crystal & theory & remark & work of separation [J/m²] \\
\hline
Ni(111)/WSi2(101) stack & ML-r2SCAN+rVV10 & this method failed a lab check & 4.28 \\
CoAl(110)/CaF2(111) stack & ML-r2SCAN+rVV10 & this method failed a lab check & 0.40 \\
CuPd(110)/diamond-type C(111) stack & ML-r2SCAN+rVV10 & this method failed a lab check & 1.79 \\
AgMg(110)/baddeleyite-type ZrO2(−111) stack & ML-r2SCAN+rVV10 & this method failed a lab check & 1.09 \\
CuZn(110)/N-terminated Ti3AlN(111) stack & ML-r2SCAN+rVV10 & this method failed a lab check & 2.75 \\
Zr(0001)/ZrN(001) stack & ML-r2SCAN+rVV10 & this method failed a lab check & 3.00 \\
Al(111)/RuO2(100) stack & ML-r2SCAN+rVV10 & this method failed a lab check & 3.91 \\
Ru(0001)/CeO2(111) stack & ML-r2SCAN+rVV10 & this method failed a lab check & 2.01 \\
CoAl(110)/Li3PO4(110) stack & ML-r2SCAN+rVV10 & this method failed a lab check & 0.49 \\
Au(001)/N-terminated Ti3AlN(111) stack & ML-r2SCAN+rVV10 & this method failed a lab check & 2.79 \\
Sb(0001)/VSi-terminated V3Si(001) stack & ML-r2SCAN+rVV10 & this method failed a lab check & 1.91 \\
Ru(0001)/GaPO4(01−12) stack & ML-r2SCAN+rVV10 & this method failed a lab check & 1.44 \\
Sn(100)/CaF2(110) stack & ML-r2SCAN+rVV10 & this method failed a lab check & 0.33 \\
Sc(0001)/NbN(001) stack & ML-r2SCAN+rVV10 & this method failed a lab check & 3.19 \\
CuZn(110)/Mo2N(101) stack & ML-r2SCAN+rVV10 & this method failed a lab check & 2.73 \\
Ir(001)/B2O3(01−11) stack & ML-r2SCAN+rVV10 & this method failed a lab check & 0.50 \\
Ru(0001)/CoSi2(110) stack & ML-r2SCAN+rVV10 & this method failed a lab check & 4.76 \\
Zn(0001)/N-terminated Ta2N(11−21) stack & ML-r2SCAN+rVV10 & this method failed a lab check & 1.30 \\
Cu(001)/ZnTiO3(0001) stack & ML-r2SCAN+rVV10 & this method failed a lab check & 1.19 \\
Cd(0001) on LaInO3(010) (orthorhombic perovskite structure) & ML-r2SCAN+rVV10 & this method failed a lab check & 1.78 \\
W(110)/B-terminated AlB2(10−14) stack & ML-r2SCAN+rVV10 & this method failed a lab check & 4.27 \\
Sb(0001)/TiAl-terminated Ti3AlC(111) stack & ML-r2SCAN+rVV10 & this method failed a lab check & 1.79 \\
Li(110)/LaOBr(001) stack & ML-r2SCAN+rVV10 & this method failed a lab check & 0.30 \\
Ti(0001)/IrO2(100) stack & ML-r2SCAN+rVV10 & this method failed a lab check & 6.43 \\